Machine-learning estimates, not calculations

- beta-Ga₂O₃, tungsten substitutional on gallium next to a hydrogen interstitial defect: estimated HSE (remark: shallow levels aren't counted) transition level above valence band (+4/+3) 1.51 eV
- 2H-WSe₂ in No. 194, carbon substitutional on selenium next to a nitrogen substitutional on selenium: ML-HSE (remark: shallow levels aren't counted) transition level above valence band (0/-1) 0.46 eV
- wurtzite GaN, iron substitutional on gallium next to a carbon interstitial defect: ML-estimated HSE (remark: shallow levels aren't counted) transition level above valence band (+2/+1) 0.67 eV
- β-Si₃N₄, selenium substitutional on nitrogen next to an oxygen interstitial defect: ML-predicted HSE (remark: shallow levels aren't counted) transition level above valence band (-1/-3) 5.72 eV